Crystal	Symmetry	Case	Method	Remark	Result
Sb2Te2Se(110) surface	Pnma	from the bulk band edges	ML-HSE06	-	IP 4.97 eV
Fm-3m Pd(111) on F-43m ZnTe(110)	-	-	ML-r2SCAN+rVV10 with HSE06 band edges	this method failed a lab check	barrier height Φ_Bn 1.08 eV
SnNiTh	F-43m	neutral nickel vacancy, nickel chemical potential at its upper limit	ML-r²SCAN	-	defect formation enthalpy ΔH_f 1.01 eV
NaPSe2(411) surface	I-43m	-	ML-r²SCAN	-	surface energy σ 0.21 J/m²
Pm-3m BaNbO3(110) on Cc BiScO3(010)	-	-	ML-r2SCAN+rVV10 with HSE06 band edges	this method failed a lab check	barrier height Φ_Bn 0.27 eV
Te-doped Cu at 900 K	-	-	ML-r²SCAN	-	free energy of grain boundary segregation -0.91 eV
amorphous Ge39As21Sb10Se30	-	-	ML-r²SCAN	a learned potential made the glass	total dielectric constant (electronic + ionic) 21.4
Zn2Pd8Sb	C2/m	-	ML-r²SCAN	without LO-TO splitting	highest phonon wavenumber at q = 0 (without LO–TO splitting) 216 cm-1
TiSb2 contact on AlSb(001)	-	-	ML-r2SCAN with HSE06 band edges	this method failed a lab check	barrier height Φ_Bn 0.98 eV
Sr4As2O	I4/mmm	molybdenum at the arsenic position	ML-r2SCAN+rVV10 with HSE06 band edges	further charges may be stable	charge-state transition level (+1/0) referenced to the VBM 0.87 eV
non-crystalline Zn0.94Sr0.06O0.479N0.347	-	-	ML-r²SCAN	a learned potential made the glass	total dielectric constant (electronic + ionic) 14.0
NbS2/1L PtS2	-	-	ML-r2SCAN+rVV10 with HSE06 band edges	this method failed a lab check	barrier height Φ_Bn 1.78 eV
Cu3Cr3TiHf2S12	F-43m	-	ML-r2SCANh	-	estimated energy band gap 0.45 eV
SrCaCu2In4	Amm2	-	ML-r²SCAN	-	shear modulus 30.5 GPa
V2Se9(110)/BaZrO3(100) heterojunction	-	-	ML-r2SCAN+rVV10 with HSE06 band edges	-	barrier height for holes going from V2Se9 to BaZrO3 1.52 eV
Y2AsP6(10-2) surface	P21/c	-	ML-r²SCAN	-	IP 4.71 eV